rhombohedral RbNdO2(10-14)/orthorhombic perovskite YScO3(100) junction, fit 3 by ML-r2SCAN+rVV10 → interface dipole barrier -1.93 eV
orthorhombic InBr(010)/loellingite FeAs2(101) junction by ML-r2SCAN+rVV10 → interface dipole barrier -0.88 eV
orthorhombic La3TaO7(001)/chalcopyrite AgInTe2(110) junction by ML-r2SCAN+rVV10 → interface dipole barrier -1.13 eV
bixbyite Ho2O3(100)/cubic RbF(100) junction, fit 2 by ML-r2SCAN+rVV10 → interface dipole barrier 1.75 eV
rhombohedral LiNbO3(11-20)/triclinic Fe3Al2Si3(001) junction by ML-r2SCAN+rVV10 → interface dipole barrier 0.03 eV
hexagonal NbB2(10-11)/t-HfO2(101) junction by ML-r2SCAN+rVV10 → interface dipole barrier 0.24 eV
tetragonal AlInAs2(001) [zincblende (100)]/tetragonal CuInSe2(101) junction by ML-r2SCAN+rVV10 → interface dipole barrier -0.45 eV
Fe2P-type Pd2Si(11-21)/rhombohedral InF3(01-12) junction by ML-r2SCAN+rVV10 → interface dipole barrier -1.19 eV
SiO2(100) [I-42d]/tetragonal Ga2AsP(100) [zincblende (110)] junction by ML-r2SCAN+rVV10 → interface dipole barrier 2.25 eV
I41/amd YSi2(001) on F-43m SiC(111)B by ML-r2SCAN+rVV10 → interface dipole barrier -1.04 eV
orthorhombic Ag3Sn(100)/cubic PbTe(100) junction by ML-r2SCAN+rVV10 → interface dipole barrier 0.39 eV
Pm-3m SrZrO3(110) on I-42m Cu2CdSnTe4(101) by ML-r2SCAN+rVV10 → interface dipole barrier -0.78 eV
R-3m Cs2O(0001) on Fd-3m ZnCr2O4(110), fit 2 by ML-r2SCAN+rVV10 → interface dipole barrier -2.79 eV
bct In(001)/cubic SnTe(111) junction by ML-r2SCAN+rVV10 → interface dipole barrier -0.12 eV
monoclinic HfZrO4(001) [ferroelectric hafnia (100)]/emplectite BiCuS2(001) junction by ML-r2SCAN+rVV10 → interface dipole barrier 0.21 eV
Ia-3 Mg3P2(110) on Fm-3m GeTe(110), fit 2 by ML-r2SCAN+rVV10 → interface dipole barrier -0.67 eV
trigonal SrMg2Sb2(0001)/NaCl-type LiI(110) junction by ML-r2SCAN+rVV10 → interface dipole barrier 0.06 eV
orthorhombic FeSe2(101)/orthorhombic YCrO3(100) junction, fit 3 by ML-r2SCAN+rVV10 → interface dipole barrier 0.63 eV
C15 PrPt2(100)/monoclinic La2Si2O7(011) junction by ML-r2SCAN+rVV10 → interface dipole barrier 2.47 eV
P63/mmc Zr(10-11) on P-3m1 SrZn2P2(0001) by ML-r2SCAN+rVV10 → interface dipole barrier -0.17 eV
tetragonal Bi2O2Se(103)/orthorhombic Bi2MoO6(100) junction by ML-r2SCAN+rVV10 → interface dipole barrier -0.65 eV
SiO2(110) [I-42d]/N(100) [Fd-3m] junction, fit 2 by ML-r2SCAN+rVV10 → interface dipole barrier 2.01 eV
cubic ScPt(110)/tetragonal Rb2HgO2(001) junction by ML-r2SCAN+rVV10 → interface dipole barrier 2.65 eV
rhombohedral KLuS2(10-14)/cubic SrF2(110) junction, fit 3 by ML-r2SCAN+rVV10 → interface dipole barrier 1.67 eV